Machine-learning estimates, not calculations

We ran ML-predicted HSE06 on the Al_Hf-Be_Hf pair in monoclinic HfO2 (P21/c) and found that its fixed-charge binding energy for Al_Hf(0) + Be_Hf(+1) → Al_Hf–Be_Hf(+1) is 1.39 eV.